Machine-learning estimates, not calculations

Compound  Symmetry  Case  Method  Remark  Result
monoclinic hafnia  -  F interstitial next to a Li interstitial  estimated HSE06 hybrid DFT  shallow levels aren't counted  transition level above valence band (+1/0) 1.04 eV
alpha-quartz silicon dioxide  -  O-site C next to Si-site K  ML-predicted HSE06 hybrid DFT  shallow levels aren't counted  transition level above valence band (+2/+1) 1.94 eV
zirconium dioxide  P2_1/c  diffusion of O-site I via O vacancies, monoclinic, singly positive  ML-estimated r2SCAN meta-GGA  -  migration barrier 2.82 eV
gallium(III) arsenide  -  migration of the Ta interstitial, triply positive  ML-predicted r2SCAN meta-GGA  -  migration barrier 1.65 eV
4H-silicon carbide  P6_3mc  C-site Mg next to a Cu interstitial  ML-estimated HSE06 hybrid DFT  -  binding energy (positive if they attract) (Mg_C(-2) + Cu_i(+1) → Mg_C–Cu_i(-1)) 1.82 eV
Al2O3  C2/m  Fe migration by the vacancy mechanism, θ-phase, on Al's site, paired with a vacancy of Al, charge -4  estimated HSE06 hybrid DFT  -  migration barrier 2.4 eV
hexagonal La2O3  P-3m1  Hf on La's site next to interstitial N  estimated HSE06 hybrid DFT  -  binding energy (positive if they attract) (Fermi level at mid-gap) 0.68 eV
wurtzite AlN  P63mc  Fe on Al's site next to interstitial H  estimated HSE06 hybrid DFT  shallow levels aren't counted  transition level above valence band (-1/-2) 4.19 eV
HfZrO4  Pc  Y on Hf's site next to Zr on O's site, an ordered alloy  ML-predicted HSE06 hybrid DFT  shallow levels aren't counted  transition level below conduction band (-1/-2) 0.74 eV
bixbyite indium(III) oxide  -  In-site Ca next to In-site Hf  ML-HSE06 hybrid DFT  shallow levels aren't counted  transition level above valence band (+1/0) 0.32 eV
gallium antimonide  -  Ga-site B next to Ga-site Ba  surrogate HSE06 hybrid DFT  -  binding energy (positive if they attract) (between neutral defects) 0.34 eV